Estimates for ideal, clean interfaces

Crystal; Theory; Remark; Work of separation [J/m²]
MgI₂(011̄1) [P3̄m1] on GaAs(100) [F4̄3m]; ML-estimated r2SCAN+rVV10; -; 0.37
Pd(100) [Fm3̄m] on ZnGeN₂(100) [Pna2₁]; ML-estimated r2SCAN+rVV10; this method failed a lab check: work of separation; 2.57
CaO(110)/Ba(110) interface; ML-estimated r2SCAN+rVV10; this method failed a lab check: a work of adhesion's change between two substrates; 1.11
NiS(022̄1) [R3m] on BaTiO₃(112̄0) [R3m]; ML-estimated r2SCAN+rVV10; this method failed a lab check: work of separation; 0.87
polar orthorhombic hafnia-structured HfO₂(110)/Ag(001) interface; ML-estimated r2SCAN+rVV10; this method failed a lab check: a work of adhesion's change between two substrates; 1.02
SrMg(111) [Pm3̄m] on AuZn(111) [Pm3̄m]; ML-estimated r2SCAN+rVV10; -; 2.7
ZrRh₃(110) [Pm3̄m] on Y₂Si₂O₇(110) [C2/m]; ML-estimated r2SCAN+rVV10; this method failed a lab check: work of separation; 1.41
Fm-3m NiSi2(111) on Fm-3m CeO2(111); ML-estimated r2SCAN+rVV10; this method failed a lab check: work of separation; 2.73
Co₃O₄(110) [Fd3̄m] on BaSrTi₂O₆(100) [I4mm] [perovskite (110)]; ML-estimated r2SCAN+rVV10; -; 2.41
Ta₄AlC₃(0001) [P6₃/mmc] on CaSnO₃(100) [Pnma]; ML-estimated r2SCAN+rVV10; this method failed a lab check: work of separation; 3.45
R-3m KLaO2(10-14) on P-3m1 SrZn2As2(0001); ML-estimated r2SCAN+rVV10; -; 0.84
MgI₂(0001) [P3̄m1] on Sr₄As₂O(101) [I4/mmm]; ML-estimated r2SCAN+rVV10; -; 0.29
quartz-structured GeO₂(0001)/Sr(001) interface; ML-estimated r2SCAN+rVV10; this method failed a lab check: a work of adhesion's change between two substrates; 2.34
Sr₂TiO₄(001) [I4/mmm] on HgCdTe₂(100) [P4̄m2] [zincblende (110)]; ML-estimated r2SCAN+rVV10; -; 0.4
TaSi₂(101̄1) [P6₄22] on Cu(110) [Fm3̄m]; ML-estimated r2SCAN+rVV10; -; 3.32
BaCu₂Se₂(100) [Pnma] on BeS(110) [F4̄3m]; ML-estimated r2SCAN+rVV10; -; 0.54
P63/mmc AgAlO2(10-10) on Cmc21 SrBi2Ta2O9(110); ML-estimated r2SCAN+rVV10; -; 0.93
Ir₃Ge₇(110) [Im3̄m] on Ti₃AlC(100) [Pm3̄m]; ML-estimated r2SCAN+rVV10; -; 2.98
Hf₅Ge₃(101̄0) [P6₃/mcm] on BaPd(010) [Cmcm]; ML-estimated r2SCAN+rVV10; -; 1.87
Ca-terminated CaTiO₃(010)/Os(0001) interface; ML-estimated r2SCAN+rVV10; this method failed a lab check: a work of adhesion's change between two substrates; 0.95
P63/mmc Ti2AlN(0001) on P-3m1 ZrSe2(0001); ML-estimated r2SCAN+rVV10; this method failed a lab check: work of separation; 2.25
Pnnm Ti2Se(010) on P63mc CdBr2(0001) [4H polytype]; ML-estimated r2SCAN+rVV10; this method failed a lab check: work of separation; 0.87
HfSiO₄(101)/K(110) interface; ML-estimated r2SCAN+rVV10; this method failed a lab check: a work of adhesion's change between two substrates; 0.92
PbO(001)/Li(110) interface; ML-estimated r2SCAN+rVV10; this method failed a lab check: a work of adhesion's change between two substrates; 0.47
PrMg₂(111) [Fd3̄m] on TaB(010) [Cmcm]; ML-estimated r2SCAN+rVV10; -; 3.43
Cu₃Au(111) [Pm3̄m] on MgB₉N(0001) [R3̄m]; ML-estimated r2SCAN+rVV10; this method failed a lab check: work of separation; 3.05
P6/mmm YGa2(10-11) on Pm-3m ZrIr3(110); ML-estimated r2SCAN+rVV10; -; 4.39
MgCN₂(011̄2) [R3̄m] on LiF(100) [Fm3̄m]; ML-estimated r2SCAN+rVV10; -; 0.46
Bi₂Te₂Se(0001) [R3̄m] on HfSe₂(0001) [P3̄m1]; ML-estimated r2SCAN+rVV10; -; 0.22
MoC(101̄0) [P6̄m2] on PaAs₂(001) [P4/nmm]; ML-estimated r2SCAN+rVV10; -; 2.7
LiPd(101̄0) [P6̄m2] on CsF(100) [Fm3̄m]; ML-estimated r2SCAN+rVV10; this method failed a lab check: work of separation; 0.71
Ti₃InN(100) [Pm3̄m] on RuAl(110) [Pm3̄m]; ML-estimated r2SCAN+rVV10; -; 4.23